Approximate values from a learned model for possibly hypothetical materials (not simulated directly).

| Crystal | Space group | Functional | v_F,rms [×10⁵ m/s] |
|---|---|---|---|
| Pt10Ir7In4Ta | Cmce, no. 64 | ML-r²SCAN | 2.92 |
| Ag4Tm3Sr | Fmm2, no. 42 | ML-r²SCAN | 4.07 |
| AgInTiZr8 | P4/mmm, no. 123 | ML-r²SCAN | 2.55 |
| Ti3Te2As3Se | P4/nmm, no. 129 | ML-r²SCAN | 4.67 |